Properties predicted by machine learning for real and hypothetical materials (not simulated directly):

When rhombohedral Zr₂RuSb₂ (R3m) (absolute temperature 300 K) is calculated with ML-r2SCAN, the frequency ω at which the normalized cumulative κ_L reaches 50% is 62.6 cm^-1.
We ran ML-r2SCAN on orthorhombic Li₄NbN₃ (Ibca) (absolute temperature 300 K) and found that its frequency ω at which the normalized cumulative κ_L reaches 50% is 79.5 cm^-1.
We ran ML-r2SCAN+rVV10 on triclinic Cu(SbF₆)₂ (P-1) (absolute temperature 300 K) and found that its frequency ω at which the normalized cumulative κ_L reaches 50% is 43.2 cm^-1.
When cubic Rb₂SeO₄ (Fd-3m) (absolute temperature 300 K) is calculated with ML-r2SCAN, the frequency ω at which the normalized cumulative κ_L reaches 50% is 39.5 cm^-1.
When Sr2NiTeO6 (I4/m) (at 300 K) is calculated with ML-r2SCAN, the frequency ω at which the normalized cumulative κ_L reaches 50% is 83.4 cm^-1.
We ran ML-r2SCAN on monoclinic NaAlSi₂O₆ (C2/c) (absolute temperature 300 K) and found that its frequency ω at which the normalized cumulative κ_L reaches 50% is 103 cm^-1.
We ran ML-r2SCAN on triclinic Na₂W₂O₇ (P-1) (absolute temperature 300 K) and found that its frequency ω at which the normalized cumulative κ_L reaches 50% is 43.6 cm^-1.
When triclinic Ba₂HfSn₂Pd₂O₁₂ (P1) (absolute temperature 300 K) is calculated with ML-r2SCAN, the frequency ω at which the normalized cumulative κ_L reaches 50% is 48.5 cm^-1.
We ran ML-r2SCAN on monoclinic Ti₂Fe₄Sn₂P₂O₁₇ (P2₁) (absolute temperature 300 K) and found that its frequency ω at which the normalized cumulative κ_L reaches 50% is 45.9 cm^-1.
We ran ML-r2SCAN on triclinic Ba₂MoO₅ (P1) (absolute temperature 300 K) and found that its frequency ω at which the normalized cumulative κ_L reaches 50% is 34.9 cm^-1.
When orthorhombic TaOF₃ (Cmcm) (absolute temperature 300 K) is calculated with ML-r2SCAN+rVV10, the frequency ω at which the normalized cumulative κ_L reaches 50% is 82.6 cm^-1.
We ran ML-r2SCAN on spinel CdRh₂O₄ (absolute temperature 300 K) and found that its frequency ω at which the normalized cumulative κ_L reaches 50% is 68.0 cm^-1.
When orthorhombic Pr₄O₄Se₃ (Amm2) (absolute temperature 300 K) is calculated with ML-r2SCAN, the frequency ω at which the normalized cumulative κ_L reaches 50% is 56.6 cm^-1.
When Mn2CdTe4Ir2O12 (Aea2) (at 300 K) is calculated with ML-r2SCAN, the frequency ω at which the normalized cumulative κ_L reaches 50% is 37.5 cm^-1.
When rhombohedral Cu₃ScS₃ (R-3) (absolute temperature 300 K) is calculated with ML-r2SCAN+rVV10, the frequency ω at which the normalized cumulative κ_L reaches 50% is 40.1 cm^-1.
We ran ML-r2SCAN on orthorhombic YBiO₃ (Pnma) (absolute temperature 300 K) and found that its frequency ω at which the normalized cumulative κ_L reaches 50% is 49.7 cm^-1.